Within ML-r2SCAN+rVV10, Y₂Tl₄Zn₂P₄S₁₇ (P2₁/m, monoclinic) is found to have a mean electron effective mass of 1.32 m_e.
The (112̄2) surface plane of GaCuO₄ (P3₁21, trigonal) was studied in ML-r²SCAN, where its ionization energy equals 6.95 eV.
Within ML-r²SCAN, CeRu2GaC (R-3m) is found to have a shear modulus of 55 GPa.
The (101) surface plane of Se₂Br (C2/m, monoclinic) (from the bulk band edges) was studied in ML-r2SCAN+rVV10, where its ionization energy equals 5.74 eV.
Within ML-r²SCAN, the (10-15) surface of La3Zn2Ge (P-3m1) is found to have a work function of 3.00 eV.
Within ML-HSE06 with spin–orbit coupling, the Al₀.₀₆₂₅Ga₀.₉₃₇₅As₀.₄₃₇₅P₀.₅₆₂₅/In₀.₁₈₇₅Al₀.₈₁₂₅As₀.₇₅Sb₀.₂₅ heterojunction (substrate: InP(001)) (remark: this method failed a lab check) is found to have an electron barrier from the first layer into the second of 0.44 eV.
The (112) surface plane of SrSnS₂ (P4/mmm, tetragonal) was studied in ML-r2SCAN+rVV10, where its ionization energy equals 3.81 eV.
Al on Si's site in Os2Si3 (Pbcn) was studied in ML-HSE06 (remark: further charges may be stable), where its transition level above valence band (0/-1) equals 0.00 eV.
hexagonal MoP(0001) on monoclinic As₂S₃(010) was studied in ML-r2SCAN+rVV10 (remark: this method failed a lab check), where its work of separation equals 2.95 J/m².
The (112̄3) surface plane of La₃Ir₈In (R3m, rhombohedral) was studied in ML-r²SCAN, where its surface energy equals 1.69 J/m2.
Within ML-r2SCAN and r2SCAN+rVV10, Sr₃Se₄I₂ (C2/c, monoclinic) is found to have a static dielectric constant of 10.0.
CoRuAs₆ (C2/m, monoclinic) was studied in ML-r²SCAN, where its shear modulus equals 79 GPa.
Within ML-r²SCAN, Mo₃Ga/GaAs(100) is found to have an interface energy of 1.48 J/m².
Within ML-r²SCAN, Cs₂Ga₂CeO₆ (C2/m, monoclinic) is found to have a hole mass of 3.6 m_e.
Within ML-r2SCAN+U, NaFe4In5Mo6O32 (P1) is found to have a predicted band gap of 2.61 eV.
The (010) surface plane of CuBe₂BS₄ (Pmn2₁, orthorhombic) was studied in ML-r²SCAN, where its ionization energy equals 5.81 eV.